Surrogate-model predictions

We ran ML-r2SCAN+rVV10 on BaAu$_{2}$P$_{4}$ (011) (Fddd) on Ca$_{3}$SiO (110) (Pnma) and found that its interface separation energy is 1.7 J m⁻². When AgMg(110) on Ta2Si(101) (CuAl2 structure) is calculated with ML-r2SCAN+rVV10 (remark: this method has passed no lab check, and failed one on pairs that react), the work of interfacial separation per unit area is 2.4 J m⁻². We ran ML-r2SCAN+rVV10 on Pm-3m LuMg(110) on Pn-3m Cu2O(110) (remark: this method failed a lab check: work of separation) and found that its interface separation energy is 2.9 J m⁻². We ran ML-r2SCAN+rVV10 on R-3m Bi(0001) on R-3m RbHoS2(10-14) (remark: this method failed a lab check: work of separation) and found that its interface separation energy is 0.3 J m⁻². When Ru$_{7}$B$_{3}$ (0001) (P6$_{3}$mc) on thallium (0001) (P6$_{3}$/mmc) is calculated with ML-r2SCAN+rVV10, the interface separation energy is 2.7 J m⁻². We ran ML-r2SCAN+rVV10 on nickel germanide (101) (Pnma) on magnesium bromide (0001) (P$\bar{3}$m1) (remark: this method failed a lab check: work of separation) and found that its interface separation energy is 0.2 J m⁻². When MnIr (112) (P4/mmm) on copper gallium diselenide (110) (I$\bar{4}$2d) is calculated with ML-r2SCAN+rVV10 (remark: this method failed a lab check: work of separation), the interface separation energy is 2.1 J m⁻². We ran ML-r2SCAN+rVV10 on copper (110) (Fm$\bar{3}$m) on hafnium pentatelluride (021) (Cmcm) and found that its interface separation energy is 1.3 J m⁻². We ran ML-r2SCAN+rVV10 on thorium (110) (Fm$\bar{3}$m) on zinc oxide (10$\bar{1}$0) (P6$_{3}$mc) (remark: this method failed a lab check: work of separation) and found that its interface separation energy is 2.2 J m⁻². We ran ML-r2SCAN+rVV10 on molybdenum (110) on top of vanadium disilicide (11$\bar{2}$1) (remark: this method has passed no lab check, and failed one on pairs that react) and found that its work of interfacial separation per unit area is 4.4 J m⁻². We ran ML-r2SCAN+rVV10 on yttrium antimonide (100) (Fm$\bar{3}$m) on ruthenium dioxide (110) (P4$_{2}$/mnm) and found that its interface separation energy is 2.3 J m⁻². When cobalt(II,III) oxide (110) (Fd$\bar{3}$m) on boron arsenide (110) (F$\bar{4}$3m) is calculated with ML-r2SCAN+rVV10, the interface separation energy is 2 J m⁻². When cobalt (10$\bar{1}$1) (P6$_{3}$/mmc) on niobium (111) (Im$\bar{3}$m) is calculated with ML-r2SCAN+rVV10, the interface separation energy is 4.3 J m⁻². When VRh$_{3}$ (110) (Pm$\bar{3}$m) on Zr$_{2}$Se (100) (Pnnm) is calculated with ML-r2SCAN+rVV10, the interface separation energy is 3.1 J m⁻². When Pnma ZrGe(010) on R3m GeTe(11-20) is calculated with ML-r2SCAN+rVV10 (remark: this method failed a lab check: work of separation), the interface separation energy is 1.7 J m⁻². We ran ML-r2SCAN+rVV10 on tantalum ditelluride (20$\bar{1}$) (C2/m) on thorium (110) (Fm$\bar{3}$m) and found that its interface separation energy is 1.7 J m⁻².